## tetragonal Zr-Cu-Zn compound Zr8Cu3Zn [P4/mmm], V_Cu⁰, copper chemical potential at its upper limit
ML-DFT (r2SCAN) results
formation energy E_f: 1.2 eV

## monoclinic Cd3Si5P8 [P21/c], Cd_P
ML-hybrid DFT (HSE06) results
remark: further charges may be stable
E(0/+) - E_VBM: 0.9 eV

## monoclinic rubidium lithium calcium bromide Rb2Li2CaBr6 [C2/m]
ML-r²SCAN+rVV10 results
effective mass of a hole (m*h): 2.2 mₑ

## ScSbO3 [Pnma], Sb on O's site
ML-r²SCAN+rVV10 with HSE06 band edges results
remark: further charges may be stable
E(-/0) - E_VBM: 1.8 eV